All results below come from a machine-learned surrogate that estimates what the named method would give; none is a calculation or measurement. Some random noise has been added.

For reference, the surrogate hybrid DFT (HSE06) binding energy (positive if they attract) (between neutral defects) for the H-Ba pair (H_i–Ba_Ge) in diamond-cubic germanium is 2.5 eV.
Evaluating the binding energy (positive if they attract) (between neutral defects) for a Cr_i-Ag_Si pair in zinc-blende SiGe (F-43m, compositionally ordered alloy) with surrogate hybrid DFT (HSE06) gives about 1.78 eV.
At the surrogate hybrid DFT (HSE06) level, the association energy (energy released on pairing) for neutral defects for S_i-H_i in zinc-blende SiGe (an ordered alloy) is 0.8 eV.
With surrogate hybrid DFT (HSE06), the pairing energy for neutral defects (positive if bound) for F on Si's site next to interstitial Zn in zinc-blende SiGe (F-43m, an ordered alloy) is 3.6 eV.
When one Cr atom in an interstitial position held at a complex of one vacancy and three Si on adjoining lattice sites in diamond-cubic germanium (remark: all defects neutral) is treated with surrogate hybrid DFT (HSE06), the interstitial trapping energy is 3.85 eV.
What does surrogate hybrid DFT (HSE06) give for the pairing energy for neutral defects (energy released on pairing) of the (As_Si + Pd_Si) complex in zinc-blende Si₀.₅Ge₀.₅ (F4̄3m, cubic, ordered alloy)? 1.38 eV.
Q: What is the surrogate hybrid DFT (HSE06) complex binding energy (neutral defects, energy cost of separating the pair) for a boron interstitial next to a palladium interstitial in diamond-cubic Ge (Fd$\bar{3}$m)? A: about 1.4 eV.
System: P on Ge's site next to Pt on Ge's site in diamond-cubic Ge (Fd-3m); functional: surrogate hybrid DFT (HSE06); binding energy of the complex (positive means attraction) for neutral defects: 1.5 eV.
The binding energy E_b (energy cost of separating the pair) for neutral defects obtained with surrogate hybrid DFT (HSE06) for the Nb-O pair (Nb_i–O_i) in zincblende Si0.5Ge0.5 (F-43m, atomically ordered alloy) is 0.6 eV.
In the surrogate hybrid DFT (HSE06) description of the vacancy-centred SbC2V cluster in silicon (Si), the overall cluster binding energy (all species neutral, positive when more stable than the fully separated parts) is 2.7 eV.
Question: For a complex of a C substitutional and a Si substitutional in Ge, what is the E_bind (neutral pair from neutral constituents, positive if bound) in surrogate hybrid DFT (HSE06)? Answer: 0.2 eV.
For reference, the surrogate hybrid DFT (HSE06) attachment energy (one extra neutral interstitial joining a neutral cluster, positive if bound) for an extra Li atom between lattice sites added to a cluster of three Se substituted next to a vacancy in diamond-cubic germanium (No. 227) is about 2.05 eV.
Surrogate hybrid DFT (HSE06) | an extra S atom between lattice sites attached to a dopant-vacancy complex of composition AsV in diamond cubic Si (Fd-3m) | sequential binding energy (energy with which the preformed neutral cluster holds one further neutral interstitial) | about 4.95 eV
With exchange and correlation described by surrogate hybrid DFT (HSE06), the binding energy (positive if they attract) (between neutral defects) for an iron-on-germanium substitution complexed with a manganese-on-silicon substitution (FeGe–MnSi) in zinc blende Si0.5Ge0.5 (F-43m, ordered alloy) is 1.8 eV.
The value we adopt for the surrogate hybrid DFT (HSE06) full dissociation energy (cost of separating the cluster into a vacancy and individual dopants, all neutral) of a vacant site bordered by one Sb and three As in substitutional positions in diamond-cubic Ge (Fd-3m) is 6.23 eV.
Question: For a vacancy decorated with two N and two As on adjacent substitutional sites in diamond cubic Si (Fd-3m) (remark: all defects neutral), what is the total binding energy in surrogate hybrid DFT (HSE06)? Answer: about 8.5 eV.
Turning to Be on Si's site next to interstitial Fe in zinc-blende SiGe (F-43m, an ordered alloy), the surrogate hybrid DFT (HSE06) association energy (neutral pair from neutral constituents, energy released on pairing) amounts to 2.06 eV.
For a system consisting of Mo_i–Cu_Si in Si-I, the surrogate hybrid DFT (HSE06) complex binding energy (positive means attraction) for neutral pair from neutral constituents is 2.1 eV.
